Values estimated by a neural network for real and hypothetical materials (not simulated directly).

1L SnS2 in contact with Ag(111)
functional: ML-r²SCAN+rVV10 with HSE06 band edges
remark: this method failed a lab check
Φ_Bn: 0.14 eV

ScNi2 on GaN(000-1)
functional: ML-DFT (r2SCAN)
interfacial energy σ: 0.57 J/m²

In0.375Al0.1875Ga0.4375N/Al0.875In0.125N heterostructure (substrate: GaN(0001))
functional: ML-HSE06 + SOC
remark: this method failed a lab check
VBM of In0.375Al0.1875Ga0.4375N relative to In0.125Al0.875N: 0.67 eV

TiGeTe4 (space group P2/m)
functional: ML-hybrid DFT (HSE06)
predicted energy band gap: 0.00 eV

Sc3NiC4(112) surface (space group Cmcm)
functional: ML-DFT (r2SCAN)
surface energy γ: 1.62 J/m²

a-Hf13.9Zr10.9Si6.6Ta1.7O66.9
functional: ML-r²SCAN+rVV10
remark: a learned potential made the glass
formation energy: -3.49 eV/atom

Bi2TeO5 (space group P2_1/c)
functional: ML-r²SCAN+U, with HSE06's ε∞
static ε_r: 29.9

amorphous Ta0.8Ba0.2O2.2/InSb gate stack
functional: ML-r²SCAN with hybrid band edges
remark: a learned potential made the glass; this method failed a lab check
CBM of Ta0.8Ba0.2O2.2 relative to InSb: 2.60 eV

Ti3N(10-10) surface (space group R-3c)
functional: ML-DFT (r2SCAN)
electron work function: 3.20 eV

La6Ni4Ge12Pd9Au5 (space group P-4m2)
functional: ML-DFT (r2SCAN)
modulus of rigidity (G): 33.3 GPa

Y2Rh5B2 (space group C2)
functional: ML-DFT (r2SCAN)
intraband plasma frequency: 2.84 eV

AgFeF3(10-14) surface (space group R-3c), from the bulk band edges
functional: ML-hybrid DFT (HSE06)
ionisation energy: 6.13 eV

CaGa4Se7 (space group Pmn2_1), missing Ca atom
functional: ML-hybrid DFT (HSE06)
remark: further charges may be stable
acceptor ionization energy (0/-): 0.84 eV

AgInS2 (space group I-42d), S vacancy
functional: ML-hybrid DFT (HSE06)
remark: further charges may be stable
acceptor ionization energy (0/-): 1.62 eV

CoAl2O4(111)/Cu2O(111) interface
functional: ML-r²SCAN+rVV10
remark: this method failed a lab check
ideal work of separation: 1.62 J/m²

Si(111) covered by HfMo2
functional: ML-r²SCAN with HSE06 band edges
remark: this method failed a lab check
Φ_Bn: 0.33 eV

Al0.3125In0.6875Sb/Al0.375In0.625Sb heterostructure (substrate: InP(001))
functional: ML-HSE06 + SOC
remark: this method failed a lab check
VBM of In0.6875Al0.3125Sb relative to In0.625Al0.375Sb: 0.06 eV

K2TcI4Br2 (space group C2/m)
functional: ML-r²SCAN+rVV10
electron band mass: 3.1 m₀

BiInO4 (space group Cmmm)
functional: ML-r²SCAN, quasi-harmonic to first order
r2SCAN-calculated average linear thermal expansivity at room temperature: 5.0 ×10⁻⁶ K⁻¹

Na3MoO5 (space group P4/nmm), missing Mo atom, growth conditions most conducive to defect formation
functional: ML-r²SCAN with HSE06 band edges
remark: further charges may be stable
E_form (E_F at midgap): 4.95 eV

Ca2CdTe3 (space group P-3m1)
functional: ML-r²SCAN, over all directions
electron band mass: 0.39 m₀

SrNbRhO6 (space group P312)
functional: ML-DFT (r2SCAN)
hole effective mass: 5.1 m₀

amorphous Al69Si31 oxynitride with 8% N
functional: ML-r²SCAN with HSE06's shift
remark: a learned potential made the glass; this method failed a lab check
predicted Tauc-plot optical bandgap: 5.71 eV

Zr2TaC2 (space group Pmmm)
functional: ML-DFT (r2SCAN)
bulk modulus B: 197 GPa

MgPd2Zn4 (space group I4/mmm)
functional: ML-DFT (r2SCAN)
formation energy from the elements: -0.38 eV/atom

HfZrC2O8 (space group Ibam)
functional: ML-hybrid DFT (HSE06)
ε_inf: 3.63

SrSi6N8(100) with a MgO(100) overlayer
functional: ML-r²SCAN+rVV10 with HSE06 band edges
VBM of MgO relative to SrSi6N8: -1.54 eV

amorphous Sn64Zr25In11 oxide
functional: ML-r²SCAN+rVV10
remark: a learned potential made the glass
formation energy: -2.23 eV/atom

Zn2P2S6 (zinc phosphorus trisulfide) (space group P2_1/c)
functional: ML-r²SCAN+rVV10
mean κ_lat at room temperature with no phonon–isotope scattering (r2SCAN phonon BTE): 1.11 W/(m K)

TlOs on amorphous ZrO2
functional: ML-DFT (r2SCAN)
remark: a learned potential made the glass; this method failed a lab check
effective metal work function: 4.03 eV

In0.6875Al0.3125As0.6875P0.3125/Al0.25In0.75As heterostructure (substrate: GaAs(001))
functional: ML-HSE06 + SOC
remark: this method failed a lab check
VBM of In0.6875Al0.3125As0.6875P0.3125 relative to In0.75Al0.25As: -0.22 eV

Ba3Au8Bi3 (space group P-31m)
functional: ML-r²SCAN+rVV10
bulk modulus B: 64 GPa